Estimates for ideal, clean interfaces

{"compound": "RbSmO2(0001)/MgO2H2(0001)", "method": "ML-predicted r2SCAN+rVV10", "work of separation [J/m²]": 0.17}
{"compound": "Pmn21 Ag3PS4(100) on P4/ncc Sr3SiO5(101)", "method": "ML-predicted r2SCAN+rVV10", "work of separation [J/m²]": 1.01}
{"compound": "K(100)/Hf5Te4(110)", "method": "ML-predicted r2SCAN+rVV10", "work of separation [J/m²]": 0.41}
{"compound": "SrSn(001)/NdSb(100)", "method": "ML-predicted r2SCAN+rVV10", "work of separation [J/m²]": 0.84}
{"compound": "trigonal GeO2(10-11)/BaTiF6(01-12)", "method": "ML-predicted r2SCAN+rVV10", "work of separation [J/m²]": 1.23}
{"compound": "HfMo2(110)/RbI(110)", "method": "ML-predicted r2SCAN+rVV10", "remark": "this method failed a lab check: work of separation", "work of separation [J/m²]": 0.76}
{"compound": "ThN(100)/BaSiN2(010)", "method": "ML-predicted r2SCAN+rVV10", "remark": "this method failed a lab check: work of separation", "work of separation [J/m²]": 0.61}
{"compound": "Sn(110)/BaBr2(001)", "method": "ML-predicted r2SCAN+rVV10", "remark": "this method failed a lab check: work of separation", "work of separation [J/m²]": 0.39}
{"compound": "TiO(20-1)/Rb2P3(111)", "method": "ML-predicted r2SCAN+rVV10", "remark": "this method failed a lab check: work of separation", "work of separation [J/m²]": 1.27}
{"compound": "InP(100)/Cu2ZnGeTe4(001)", "method": "ML-predicted r2SCAN+rVV10", "work of separation [J/m²]": 1.6}
{"compound": "TiB2(10-12)/Hf2S(0001)", "method": "ML-predicted r2SCAN+rVV10", "work of separation [J/m²]": 4.8}
{"compound": "Ti3AlC2(0001)/YSi(001)", "method": "ML-predicted r2SCAN+rVV10", "work of separation [J/m²]": 2.71}